In place of calculations or measurements, all entries below give a machine-learned model's estimate of what the named method would yield. Some random noise has been added.

As for Ti at an interstitial site held at a cluster of three Mg substituted next to a vacancy in silicon, the trap binding energy (last interstitial only, all species neutral, positive if trapped) with ML-predicted HSE comes out at 2.1 eV.
The ML-predicted HSE result for the binding energy (positive if they attract) (between neutral defects) of the ruthenium–titanium complex ($\mathrm{Ru_{Si}}$–$\mathrm{Ti_{i}}$) in silicon (Si) is 1.5 eV.
The predicted E$_b$ for neutral defects (isolated defects minus complex) for interstitial Cr next to interstitial Fe in diamond-cubic Ge (Fd-3m), using ML-predicted HSE, is 2.1 eV.
The predicted complex binding energy (isolated defects minus complex) for neutral pair from neutral constituents for a pair made of interstitial Zn and Be on a lattice site (Zn$_{\mathrm{i}}$–Be$_{\mathrm{Si}}$) in diamond cubic Si (Fd$\bar{3}$m, #227), using ML-predicted HSE, is about 2.1 eV.
Note on a single vanadium interstitial attached to a complex of one vacancy and three Te on adjoining lattice sites in diamond-cubic Ge (Fd-3m): attachment energy (one extra neutral interstitial joining a neutral cluster, positive if bound) with ML-predicted HSE is about 1.54 eV.
ML-predicted HSE interstitial-to-cluster binding energy for a single Mn interstitial trapped by a vacant site bordered by four Mg in substitutional positions in Ge (remark: all defects neutral): about 2.6 eV.
If ML-predicted HSE is used for the selenium-chromium pair (Se_Ge–Cr_i) in Ge, the resulting binding energy (positive if they attract) (between neutral defects) is 1.1 eV.
The table lists the ML-predicted HSE total complex binding energy (summed formation energies of the neutral constituents minus that of the neutral cluster) for a monovacancy with three N and one Be substituted in its first shell in elemental silicon-I as 9.1 eV.
Our ML-predicted HSE estimate of the complex binding energy (neutral defects, positive means attraction) for a substitutional Nb impurity neighboring a Cl interstitial defect in Si (silicon) is about 3.0 eV.
In the case of a complex of one vacancy and four Bi on adjoining lattice sites in Si with one Cr atom in an interstitial position attached (remark: all defects neutral), the interstitial trapping energy from ML-predicted HSE is 0.7 eV.
The ML-predicted HSE number for the sequential binding energy (energy with which the preformed neutral cluster holds one further neutral interstitial) of a vacant site bordered by one Al in substitutional positions in diamond cubic Si (Fd-3m) after capturing an interstitial Pd atom is 3.5 eV.
The total binding energy (neutral cluster relative to all its separate neutral parts, positive if bound) obtained with ML-predicted HSE for a cluster of one Sn and three As substituted next to a vacancy in diamond cubic Si (Fd-3m, cubic) is about 5.7 eV.
Property: stepwise interstitial binding energy; system: the vanadium interstitial held at a cluster of three P substituted next to a vacancy in Si (silicon) (remark: all defects neutral); ML-predicted HSE value: about 2.7 eV.
Note that the ML-predicted HSE pair binding energy (positive = bound) for neutral pair from neutral constituents for a complex of interstitial boron and a substitutional hafnium impurity at the germanium site in zinc blende Si$_{0.5}$Ge$_{0.5}$ (ordered arrangement of the alloy atoms) is about 3.3 eV.
In the case of a pair made of palladium substituting for germanium and scandium substituting for germanium in zinc blende Si₀.₅Ge₀.₅ (alloy in an ordered configuration), the E_bind for neutral defects (energy cost of separating the pair) from ML-predicted HSE is about 0.7 eV.
Density functional theory with ML-predicted HSE puts the total cluster binding energy for a dopant-vacancy complex of composition Be2N2V in Si-I (remark: all defects neutral) at 7.80 eV.
